ML-r2SCAN gives La2YIn3Te6 (No. 12) an incompressibility of 28.5 GPa. ML-HSE06+SOC gives In0.375Al0.625P0.9375Sb0.0625/In0.9375Ga0.0625P, pseudomorphic on GaAs(001) (remark: this method failed a lab check) a conduction band offset ΔEc (positive if lower in In0.375Al0.625P0.9375Sb0.0625) of -0.26 eV. ML-r2SCAN+rVV10 with HSE06 band edges gives the CoSi2(111)/1L-GeS contact (remark: this method failed a lab check) an n-type barrier height of 1.29 eV. ML-HSE06+SOC gives AlAs0.875Sb0.125/Si0.125Ge0.875 on In0.9375Ga0.0625P(001) (remark: this method failed a lab check) a conduction band offset ΔEc (positive if lower in AlAs0.875Sb0.125) of -0.29 eV.